Surrogate-model predictions

formula; functional; remark; work of separation [J/m²]
Sr(111) on top of MoSi₂(001); ML-estimated r2SCAN+rVV10; this method has passed no lab check, and failed one on pairs that react; 2.23
ZrS(001) [P4/nmm] on LaGa₂(0001) [P6/mmm]; ML-estimated r2SCAN+rVV10; -; 1.56